Estimated by a model fitted to DFT

cubic SrTiO₃(110) on top of monoclinic Cu₂SiSe₃(010) was studied in estimated r²SCAN+rVV10, where its work of separation equals 1.35 J/m².
Within estimated r²SCAN+rVV10, body-centered cubic Na(100) on top of tetragonal CuAu(001) is found to have a work of separation of 1.39 J/m².
orthorhombic K₂SO₄(100) on top of tetragonal Cu₂ZnGeSe₄(103) was studied in estimated r²SCAN+rVV10, where its work of separation equals 0.47 J/m².
Within estimated r²SCAN+rVV10, hexagonal ScB₂(0001) on top of TiSi₂(001) [Fddd] is found to have a work of separation of 4.55 J/m².
Within estimated r²SCAN+rVV10, cubic CoSi₂(111) on top of hexagonal Na₃As(0001) (remark: this method failed a lab check: work of separation) is found to have a work of separation of 0.92 J/m².
Ti(0001) on Si-ended W5Si3(110) (W5Si3 structure) was studied in estimated r²SCAN+rVV10 (remark: this method has passed no lab check, and failed one on pairs that react), where its work of separation equals 4.67 J/m².
Within estimated r²SCAN+rVV10, Sc(0001) deposited on TiSi-ended Mn5Si3-structured Ti₅Si₃(10−11) (remark: this method has passed no lab check, and failed one on pairs that react) is found to have a work of separation of 3.15 J/m².
Within estimated r²SCAN+rVV10, I41md NbP(001) on P-421m BaS3(100) (remark: this method failed a lab check: work of separation) is found to have a work of separation of 3.14 J/m².
β-Co(100) on top of tetragonal YSi₂(001) was studied in estimated r²SCAN+rVV10, where its work of separation equals 3.84 J/m².
Within estimated r²SCAN+rVV10, orthorhombic RuB₂(001) on top of face-centered cubic Au(111) is found to have a work of separation of 2.71 J/m².
Within estimated r²SCAN+rVV10, bct In(101) on top of tetragonal Cu₂ZnSiTe₄(001) (remark: this method failed a lab check: work of separation) is found to have a work of separation of 0.69 J/m².
Within estimated r²SCAN+rVV10, TiAl(101) deposited on Si-ended caesium chloride-structured RuSi(111) (remark: this method has passed no lab check, and failed one on pairs that react) is found to have a work of separation of 3.29 J/m².
I4/mcm Hf2Si(001) on Pm-3m Sc3InN(110) was studied in estimated r²SCAN+rVV10, where its work of separation equals 2.33 J/m².
Within estimated r²SCAN+rVV10, rhombohedral AgScO₂(01-12) on top of tetragonal NiF₂(110) is found to have a work of separation of 1.45 J/m².
RuAl(110) deposited on rock salt-structured VN(110) was studied in estimated r²SCAN+rVV10 (remark: this method has passed no lab check, and failed one on pairs that react), where its work of separation equals 3.69 J/m².
Within estimated r²SCAN+rVV10, orthorhombic OsP₂(101) on top of tetragonal InGaAs₂(100) [zincblende (110)] is found to have a work of separation of 1.49 J/m².
trigonal Ta₂C(10-10) on top of NaCl-type NaI(100) was studied in estimated r²SCAN+rVV10 (remark: this method failed a lab check: work of separation), where its work of separation equals 0.95 J/m².
Within estimated r²SCAN+rVV10, rhombohedral MgTiO₃(0001) on top of orthorhombic BaI₂(001) is found to have a work of separation of 0.71 J/m².
cubic RhSi(111) on top of cubic Ge(111) was studied in estimated r²SCAN+rVV10 (remark: this method failed a lab check: work of separation), where its work of separation equals 2.77 J/m².
Within estimated r²SCAN+rVV10, orthorhombic Pb₂OClF(010) on top of cubic BaSnO₃(100) is found to have a work of separation of 0.56 J/m².
P63/mmc Zr(10-11) on Pca21 PtGeSe(010) was studied in estimated r²SCAN+rVV10 (remark: this method failed a lab check: work of separation), where its work of separation equals 2.99 J/m².
Within estimated r²SCAN+rVV10, B2 SmRh(100) on top of chalcopyrite AgGaTe₂(110) (remark: this method failed a lab check: work of separation) is found to have a work of separation of 2.21 J/m².
Within estimated r²SCAN+rVV10, cubic Nb₃Al₂C(100) on top of TiSi₂(010) [Cmcm] is found to have a work of separation of 3.95 J/m².
cubic Ca(110) on top of hexagonal Mg(0001) was studied in estimated r²SCAN+rVV10, where its work of separation equals 1.13 J/m².